Surrogate-model predictions

ML-r2SCAN gives N migration by the interstitial mechanism in SiC in P63mc (4H, charge -2) a migration barrier of 2.25 eV.
surrogate HSE06 predicts that S on N's site next to interstitial Al in wurtzite AlN in P63mc has a pair binding energy (Fermi energy at mid-gap, energy released on pairing) of -1.56 eV.
surrogate HSE06 predicts that a nitrogen-on-oxygen substitution adjacent to an interstitial vanadium atom in θ-aluminum oxide in No. 12 has a pair binding energy (neutral pair from neutral constituents, energy released on pairing) of 3.79 eV.
ML-estimated HSE06 predicts that a magnesium-on-hafnium substitution adjacent to an interstitial iron atom in polar orthorhombic hafnia in No. 29 has a pair binding energy (Mg<sub>Hf</sub><sup>1-</sup> + Fe<sub>i</sub><sup>3+</sup> ⇌ (Mg<sub>Hf</sub>–Fe<sub>i</sub>)<sup>2+</sup>, energy released on pairing) of 2.39 eV.
ML-HSE06 gives an indium-on-silicon substitution adjacent to a nitrogen-on-oxygen antisite in disilicon dinitride oxide (Si<sub>2</sub>N<sub>2</sub>O) in No. 36 a pair binding energy (In<sub>Si</sub><sup>0</sup> + N<sub>O</sub><sup>1+</sup> ⇌ (In<sub>Si</sub>–N<sub>O</sub>)<sup>1+</sup>, energy released on pairing) of 1.43 eV.
ML-estimated HSE06 predicts that a scandium-on-indium substitution adjacent to the oxygen self-interstitial in IGZO (InGaZnO<sub>4</sub>) in No. 10 (an ordered alloy) has a pair binding energy (Sc<sub>In</sub><sup>0</sup> + O<sub>i</sub><sup>2-</sup> ⇌ (Sc<sub>In</sub>–O<sub>i</sub>)<sup>2-</sup>, energy released on pairing) of 0.27 eV.
ML-HSE06 gives a potassium-on-germanium substitution adjacent to an interstitial nickel atom in α-quartz germania (remark: shallow levels aren't counted) an ε(0/1-) − E<sub>v</sub> of 2.75 eV.
estimated HSE06 predicts that Cu on Zr's site next to P on Zr's site in monoclinic ZrO2 in P21/c (remark: shallow levels aren't counted) has an E<sub>c</sub> − ε(2+/1+) of 4.75 eV.